Surrogate-model predictions

When an O atom at an interstitial site beside a Na_Al substitution in α-Al2O3 (R-3c) is calculated with estimated HSE06 (remark: shallow levels aren't counted), the (-2/-4) level measured from the valence band maximum is 4.96 eV. When Cl on C's site next to Sc on Si's site in 4H-SiC is calculated with ML-HSE06 (remark: shallow levels aren't counted), the +1/0 thermodynamic level (from VBM) is 2.6 eV. When the Ta_Hf substitutional defect immediately neighbouring one Be atom in an interstitial position in monoclinic HfO2 (P21/c) is calculated with surrogate HSE06 (remark: shallow levels aren't counted), the transition level above valence band (+3/+1) is 3.97 eV. We ran estimated HSE06 on substitutional scandium on the zirconium sublattice paired with a nickel atom at an interstitial site in monoclinic ZrO2 (P21/c) (remark: shallow levels aren't counted) and found that its ε(-1/-2) − E_V is 5.2 eV. We ran estimated HSE06 on the Sb_Al-Ni_i pair in wurtzite AlN (P63mc) (remark: shallow levels aren't counted) and found that its ε(0/-1) referenced to the valence band edge is 5.16 eV. When P on O's site next to Ti on Ga's site in β-Ga2O3 is calculated with ML-predicted HSE06 (remark: shallow levels aren't counted), the +2/0 ionization level above the VBM is 2.19 eV. When Mg substituting for Ga immediately neighbouring an extra O atom between lattice sites in wurtzite GaN is calculated with ML-HSE06 (remark: shallow levels aren't counted), the transition level above valence band (0/-1) is 1.19 eV. When substitutional Cu on the In site immediately neighbouring one Ni atom in place of a host In atom in bixbyite In2O3 is calculated with ML-HSE06 (remark: shallow levels aren't counted), the transition level above valence band (-1/-2) is 1.87 eV. When Ta on Sn's site next to Te on O's site in rutile SnO2 is calculated with ML-predicted HSE06 (remark: shallow levels aren't counted), the thermodynamic +5/+3 level above the valence band is 0.43 eV.